Neural-network predictions for possibly hypothetical materials.

Crystal & Space group & System & Functional & Frequency below which heat is carried (90%) [cm-1] \\
\hline
TeS & R-3m & absolute temperature 300 K & ML-r2SCAN+rVV10 & 111 \\
Sr$_3$AlP$_3$ & Pnma & absolute temperature 300 K & ML-r2SCAN+rVV10 & 120 \\
BaScGe$_4$N$_7$ & P6$_3$mc & absolute temperature 300 K & ML-r²SCAN & 212 \\
K$_2$MgCuAs$_2$Se$_8$ & P2/c & absolute temperature 300 K & ML-r2SCAN+rVV10 & 105 \\
CaNdZr$_2$InO$_{11}$ & P2$_1$2$_1$2$_1$ & absolute temperature 300 K & ML-r²SCAN & 168 \\
GeTeS & C2/m & absolute temperature 300 K & ML-r2SCAN+rVV10 & 133 \\
BaLuCuSe$_3$ & Pnma & absolute temperature 300 K & ML-r2SCAN+rVV10 & 93 \\
Sr$_2$CaIrO$_6$ & Fm-3m & absolute temperature 300 K & ML-r²SCAN & 228 \\
Li2MoO4 & P-62m & at 300 K & ML-r²SCAN & 177 \\
As4Te3S3 & R3m & at 300 K & ML-r2SCAN+rVV10 & 122 \\
LiSi$_3$N$_4$ & Pbcn & absolute temperature 300 K & ML-r²SCAN & 320 \\
ZnTeF$_6$ & R-3 & absolute temperature 300 K & ML-r²SCAN & 209 \\
Rb$_2$PbTh$_2$S$_6$ & C2/m & absolute temperature 300 K & ML-r2SCAN+rVV10 & 99 \\
YCuMo2O8 & P2/c & at 300 K & ML-r²SCAN & 387 \\
CsPr2(SeO4)2F3 & C2/c & at 300 K & ML-r²SCAN & 162 \\
CsAl$_3$Zn$_5$PbO$_{11}$ & P-1 & absolute temperature 300 K & ML-r²SCAN & 202 \\
K3Na2O4 & Cc & at 300 K & ML-r²SCAN & 143 \\
Fr2SCl6 & Fm-3m & at 300 K & ML-r2SCAN+rVV10 & 79 \\
Lu2Zn(SO4)2(TeO3)2 & P1 & at 300 K & ML-r²SCAN & 157 \\
Sr$_9$Ca$_3$Te$_2$Se$_4$S$_6$ & C2/m & absolute temperature 300 K & ML-r2SCAN+rVV10 & 116 \\
HgCd$_2$Se$_3$ & Imm2 & absolute temperature 300 K & ML-r²SCAN & 86 \\
B$_7$H$_{21}$C$_{14}$S$_3$N$_3$O$_{15}$ & I-4 & absolute temperature 300 K & ML-r²SCAN & 157 \\
YAsF$_8$ & P2$_1$/m & absolute temperature 300 K & ML-r²SCAN & 252 \\
GdScGe$_2$O$_7$ & P2$_1$/c & absolute temperature 300 K & ML-r²SCAN & 166 \\
Sr2Ta2O7 & C2/m & at 300 K & ML-r²SCAN & 168 \\
Ni$_4$AgAuO$_6$ & Cmcm & absolute temperature 300 K & ML-r²SCAN & 225 \\
SnSeS & P21/c & at 300 K & ML-r2SCAN+rVV10 & 83 \\
K$_3$Li$_3$Al$_2$F$_{12}$ & Ia-3d & absolute temperature 300 K & ML-r²SCAN & 185 \\
NH$_4$RbBr$_2$ & I4$_1$/amd & absolute temperature 300 K & ML-r²SCAN & 93 \\
Sr$_2$MnN$_3$ & P3$_2$21 & absolute temperature 300 K & ML-r²SCAN & 137 \\
Sr$_2$SnSe$_4$ & P2$_1$/m & absolute temperature 300 K & ML-r2SCAN+rVV10 & 125 \\
YScSb$_2$ & Cm & absolute temperature 300 K & ML-r²SCAN & 112 \\